Estimates for ideal, clean interfaces

| formula | functional | remark | work of separation [J/m²] |
|---|---|---|---|
| film of 1T'-MoTe2(001) on ZrW2(111) | surrogate r²SCAN+rVV10 | - | 2.04 |
| film of YAg(110) on ZrTe(10-11) | surrogate r²SCAN+rVV10 | - | 2.24 |
| film of RuSb2(010) on SrN6(011) | surrogate r²SCAN+rVV10 | - | 0.57 |
| Cmcm TiSi2(010) on P63/mmc Ti(10-10) | surrogate r²SCAN+rVV10 | - | 4.78 |
| film of NbO(100) on ThNiSn(100) | surrogate r²SCAN+rVV10 | this method failed a lab check: work of separation | 2.58 |
| film of MoN(11-20) on InF3(01-12) | surrogate r²SCAN+rVV10 | this method failed a lab check: work of separation | 2 |
| film of Ni(111) on PrSF(001) | surrogate r²SCAN+rVV10 | this method failed a lab check: work of separation | 1.85 |
| film of NbAs2(001) on AgCl(110) | surrogate r²SCAN+rVV10 | this method failed a lab check: work of separation | 1.47 |
| Be(0001) on Mo-ended SrMoO3(001) (cubic perovskite structure) | surrogate r²SCAN+rVV10 | this method has passed no lab check, and failed one on pairs that react | 1.91 |
| film of Cr3Si(110) on In(001) | surrogate r²SCAN+rVV10 | - | 3.13 |
| film of Ru2B3(10-12) on RbF(100) | surrogate r²SCAN+rVV10 | this method failed a lab check: work of separation | 0.54 |
| film of Ta2Se(001) on HfN(100) | surrogate r²SCAN+rVV10 | - | 1.18 |
| film of TaMoN(001) on Ti5Te4(110) | surrogate r²SCAN+rVV10 | - | 0.92 |
| film of SrPd5(0001) on Ta2C(01-11) | surrogate r²SCAN+rVV10 | - | 4.2 |
| film of Sr(10-11) on VN(100) | surrogate r²SCAN+rVV10 | - | 1.22 |
| film of tetragonal MoO2(001) on LiTl(100) | surrogate r²SCAN+rVV10 | - | 1.86 |